Rough figures, taken from calculations and perturbed at random

monoclinic ZrO2 (P21/c), 1NN complex of the Al_Zr substitutional defect with the Sr_Zr substitutional defect by approximate HSE06 (remark: the host may rearrange around Al_Zr–Sr_Zr(0); the host may rearrange around Al_Zr–Sr_Zr(-1)) -> thermodynamic 0/-1 level above the valence band 0.89 eV
bulk hexagonal BN, nearest-neighbor pair of Mg in place of one B atom and B substituting for N by approximate HSE06 -> energy of the 0/-1 transition above the valence band top 3.13 eV
zircon-type ZrSiO4, complex of N at an O site and P in place of one Si atom by approximate HSE06 (remark: N_O–P_Si(+6) may not be converged; N_O–P_Si(+5) may not be converged; the host may rearrange around N_O–P_Si(+5)) -> thermodynamic +6/+5 level above the valence band 0.18 eV
α-Al2O3 (R-3c), nearest-neighbor pair of zirconium replacing an aluminum atom and magnesium in place of one aluminum atom by approximate HSE06 -> location of ε(-1/-2) above the valence band edge 8.08 eV
zinc-blende SiGe (F-43m), germanium vacancy beside boron substituting for silicon, an ordered alloy by approximate HSE06 (remark: B_Si–v_Ge(+1) can rearrange into a lower defect; B_Si–v_Ge(0) can rearrange into a lower defect; at or just beyond a band edge in HSE06) -> transition level above valence band (+1/0) -0.06 eV
β-Ga2O3, S_O-H_i pair by approximate HSE06 (remark: at or just beyond a band edge in HSE06) -> (+1/-1) level measured from the valence band maximum 4.44 eV
m-HfO2, H_i-O_i complex by approximate HSE06 -> +1/-1 level, VBM-referenced 1.91 eV
4H-SiC, complex of Cl at a site normally held by C and the N_C substitutional defect at nearest-neighbour separation by approximate HSE06 (remark: Cl_C–N_C(+4) may not be converged) -> (+4/+3) level measured from the valence band maximum 1.2 eV
Si-I, single Li interstitial with Pt substituting for Si as its nearest neighbour by approximate HSE06 -> position of the +1/0 level above the VBM -0.01 eV
Hf0.5Zr0.5O2 in hafnia's polar orthorhombic form, with Hf and Zr in alternate (001) planes, nearest-neighbor pair of a La atom occupying a Hf site and C substituting for O by approximate HSE06 -> energy of the -1/-3 transition above the valence band top 3.94 eV
germanium, Sb_Ge-V_Ge pair by approximate HSE06 -> energy of the 0/-1 transition above the valence band top -0.15 eV
crystalline InGaZnO4, with Ga and Zn ordered in rows, Al_Ga-N_O complex by approximate HSE06 -> transition level above valence band (0/-1) 2.47 eV
bixbyite In2O3, Mg_In-Ti_In complex by approximate HSE06 (remark: the host may rearrange around Mg_In–Ti_In(+2)) -> transition level for +2/+1 relative to the VBM 0.11 eV
β-Si3N4 (P63/m), C_N substitution next to Ge on the Si site by approximate HSE06 -> E(0/-1) − E_VBM 1.84 eV
bixbyite Y2O3, Hf substituting for Y next to a missing O atom by approximate HSE06 -> location of ε(+1/0) above the valence band edge 5.08 eV
zinc-blende AlAs (F-43m), nearest-neighbor pair of a Be_Al substitution and a Be_Al substitution by approximate HSE06 -> ε(-1/-2) referenced to the valence band edge -0.06 eV